However they are worded, all statements below give machine-learned estimates of the named method's results, not calculations or measurements. Some random noise has been added.

With exchange and correlation described by ML-predicted r2SCAN, the interface segregation energy (referenced to the dopant inside the semiconductor, negative if the best interface site attracts it) for Pt at an interstitial site located at the Si(110)/Mo boundary (remark: an idealized interface) is -2.9 eV.
Based on ML-predicted HSE06, the defect-pair binding energy (all species neutral, positive for attraction) for a defect pair in SnO2 (P42/mnm) with one Mo atom in an interstitial position next to an interstitial Li atom is estimated at 0.2 eV.
The predicted interstitial trapping energy for one S atom in an interstitial position held at the vacancy-centred SeV cluster in germanium (remark: all defects neutral), using ML-predicted HSE06, is 2.8 eV.
In the case of a layer of Pd(111) on a substrate of rutile-type RuO2(110) with an amount of S equivalent to 0.75 ML sandwiched between them (remark: not checked against measurements), the relaxed separation work (lower of the values for leaving the impurity on the film or on the substrate) from ML-predicted r2SCAN is 0.4 J/m2.
[ML-predicted r2SCAN] The bulk-to-interface segregation energy for the TiAl/Si(110) interface with substitutional Se (remark: an idealized interface) is -2.56 eV.
[ML-predicted r2SCAN] The work of separation for Cr(110) deposited over F at a dose of 9.4e14 cm^-2 on Fe2P-type Pd2Si(11-21) (remark: not checked against measurements) is 0.4 J/m2.
ML-predicted r2SCAN puts the segregation energy (minimum dopant energy over interface sites minus its energy within the semiconductor) for the Pd interstitial in the interfacial region of Lu5Si3/Si(001) (remark: an idealized interface) at about -2.10 eV.
Entry for the dopant-decorated vacancy Be2V in germanium with one W atom in an interstitial position attached (remark: all defects neutral): ML-predicted HSE06 interstitial-to-cluster binding energy = 2.1 eV.
With ML-predicted HSE06, the association energy (energy released on pairing, with all species neutral) for rutile SnO2 with H at an interstitial site sitting right next to the H_i defect is 0.95 eV.
For Sn on a host lattice site at an interface site in the Ir2Si/Si(111) stack (remark: an idealized interface), the segregation energy per dopant atom expected from ML-predicted r2SCAN is -0.72 eV.
Within the ML-predicted r2SCAN approximation, the work of separation after relaxation for Cu(111) bonded to scheelite-type HfGeO4(001) with 4.3 atoms/nm² of O in between (remark: not checked against measurements) takes the value 1.1 J/m².
The ML-predicted HSE06 result for the interstitial trapping energy of an extra Ni atom between lattice sites added to the N2V cluster in Ge (remark: all defects neutral) is 1.96 eV.
For the Br-on-N substitution and Pt at an interstitial site on neighbouring sites in wurtzite AlN, we find the ML-predicted HSE06 association energy (energy released on pairing, with all species neutral) to be about 1.1 eV.
Property: dopant segregation energy (best interface site relative to the semiconductor interior, negative if the interface is preferred); system: one Al atom in place of a host Si atom at the interface that SiGe(110) forms with Hf5Ge3 (Mn5Si3 type) (remark: an idealized interface); ML-predicted r2SCAN value: -0.9 eV.
ML-predicted HSE06 | Ba at a site normally held by Si and Ta substituting for Ge on neighbouring sites in SiGe, ordered as zinc blende (the real alloy is random) | binding energy (energy released when two neutral defects form a neutral pair) | 2.88 eV
Result for the Ca(001)/ReB2(11-20) (rhenium diboride structure) interface after the addition of 1.75 ML of C (remark: not checked against measurements), ML-predicted r2SCAN level, relaxed interfacial work of separation: about 1.7 J/m².
The ML-predicted HSE06 value of the pairwise binding energy for Sc2O3 (Ia-3) containing Mn substituting for Sc and Na occupying one Sc site as nearest neighbours (remark: all defects neutral) is about 1.3 eV.
